compound	symmetry	theory	remark	predicted minimum direct band gap [eV]
ErYO6S	P-1	ML-r2SCAN+rVV10	4f levels left out	5.80
copper calcium tantalum oxide (CuCa2Ta2O8)	C2/c	ML-r2SCAN+U	-	2.27
Ga10TaMgGd6O27	Cmmm	ML-r2SCAN+U	-	0.93
barium magnesium tin sulfide (BaMg2SnS4)	P212121	ML-DFT (r2SCAN)	-	2.31
ZnAu2S4	I41/a	ML-GW (G0W0 from r2SCAN)	-	1.65
Ca18Ba4K3H4O30	P-1	ML-DFT (r2SCAN)	-	1.05
PbW2Te6	Cm	ML-r2SCAN+U	-	0.78
strontium rhodium tantalum oxide (Sr2RhTaO6)	I4/m	ML-r2SCAN+U	-	1.79